ML estimates for possibly hypothetical materials

With an ML model of the study of a defect (r2SCAN+rVV10, against HSE06's band edges, with one trapped carrier's self-interaction removed), we obtain for interstitial H in rhombohedral Ti(CO3)2 (R-3, rhombohedral) (remark: further charges may be stable) a mid-gap defect formation energy in the most favourable chemical-potential limit of -0.4 eV.

With ML-r2SCAN+rVV10 with HSE06 band edges, we obtain for InAs(110) covered by IrGe4(0001) (remark: this method failed a lab check) a φBn of -0.3 eV.

Calculations on Ag and Y on each other's sites in Y5Ag24 (I-43m) (charge: 0) with ML-DFT-r2SCAN yield an energy cost of swapping two nearby atoms of 1.1 eV.

Calculations on orthorhombic Ta2VN5 (Pnma, orthorhombic) with ML-DFT-r2SCAN yield an estimated band gap of 0.9 eV.

With ML-DFT-HSE06, we obtain for a Ti-on-Al substitution in cubic AlP (F-43m, cubic) (remark: further charges may be stable) a (+/0) defect level above the top of the valence band of 1.0 eV.

Calculations on glassy Ta–As–Te (37 at.% Ta, 31 at.% As and 32 at.% Te) with ML-r2SCAN+rVV10 (remark: a learned potential made the glass) yield a Young's modulus of 52 GPa.

Calculations on monoclinic Tl4O(CO3) (P2_1/m, monoclinic) with ML-r2SCAN, with HSE06's ε∞ yield a static relative permittivity of 20.

With ML-BEEF-vdW, on RPBE's structures, we obtain for cubic YHf3C4(100) surface (Pm-3m, cubic) an E_ads of CO (BEEF-vdW) of -1.8 eV.

Calculations on the Ca(100)/TbPO4(110) interface with ML-r2SCAN+rVV10 (remark: this method failed a lab check) yield a work per unit area to separate the interface into two free surfaces of 0.8 J/m2.

Calculations on Ta(110) on Pb-ended PbTiO3(100) (tetragonal perovskite structure) with ML-r2SCAN+rVV10 with HSE06 band edges yield a φBn of 0.5 eV.

With ML-r2SCAN+rVV10 with HSE06 band edges, we obtain for the SrSnO3(010)/NbRuSb(100) heterointerface a VBO (film − the substrate) of -2.8 eV.

Calculations on a Cl-on-S substitution in monoclinic Ag2Ga2TeS3 (C2, monoclinic) with ML-r2SCAN with HSE06 band edges (remark: further charges may be stable) yield a (0/-) defect level above the top of the valence band of 1.7 eV.

With ML-DFT-HSE06, we obtain for C on O's site in Ba(OH)Br (Pnma) (remark: further charges may be stable) a (0/-) defect level above the top of the valence band of 4.4 eV.

With ML-DFT-r2SCAN, we obtain for amorphous W30Te52S18 (remark: a learned potential made the glass) a static dielectric constant of 18.

Calculations on O migration by the vacancy mechanism in HfO2 (Pca21) (charge: -2, path: the easiest) with ML-r2SCAN on a learned potential's paths yield a diffusion energy barrier of 0.6 eV.

With ML-r2SCAN+rVV10 with HSE06 band edges, we obtain for I41/a CaWO4(001) on Pm-3m KMgF3(100) a VBO (film − the substrate) of 1.0 eV.

With ML-DFT-HSE06, we obtain for C10H7F3O3 (P-1) an optical dielectric constant of 2.7.

Calculations on monoclinic ScPN3 (Cm, monoclinic) with ML-DFT-r2SCAN (remark: without LO-TO splitting) yield a highest phonon wavenumber at q = 0 (without LO–TO splitting) of 1149 1/cm.

With ML-r2SCAN+rVV10 with HSE06 band edges, we obtain for a Li-on-Cd substitution in hexagonal CdTe (P6_3mc, hexagonal) (in the growth that favours it most) (remark: further charges may be stable) a defect formation energy E^f for a mid-gap Fermi level of 0.2 eV.

Calculations on a Sn-on-In substitution in tetragonal InSbS4 (I-4, tetragonal) with ML-r2SCAN+rVV10 with HSE06 band edges (remark: further charges may be stable) yield a (+/0) defect level above the top of the valence band of 1.9 eV.

Calculations on Sb on Sn's site in ZnSnN2 (Pna21) with an ML model of the study of a defect (r2SCAN, against HSE06's band edges) (remark: further charges may be stable) yield a mid-gap defect formation energy in the most favourable chemical-potential limit of 0.0 eV.

Calculations on CaMn2F6 (Pbcn) with ML-r2SCAN+U and HSE06 yield a static relative permittivity of 8.

With ML-r2SCAN+rVV10 with HSE06 band edges, we obtain for Cd(0001)/Sr-terminated SrHfO3(101) a φBn of 2.7 eV.

Calculations on a film of HfIn on amorphous Al2O3, with 2 interfacial O atoms per nm² with ML-DFT-r2SCAN (remark: a learned potential made the glass) yield an unrelaxed work of separation of 2.0 J/m2.